Neural-network predictions for known or invented materials (not first-principles results):

[ML-r²SCAN] Pb3Au/Al2O3 interface (remark: a learned potential made the glass): work of separation W_sep without relaxation = 0.27 J m⁻²
[ML-r2SCAN with hybrid band edges] Ho0.7Pr0.3O1.5/SiGe3 heterojunction (remark: a learned potential made the glass; this method failed a lab check; 4f levels left out): conduction-band offset (Ho0.7Pr0.3O1.5 minus SiGe3) = 2.25 eV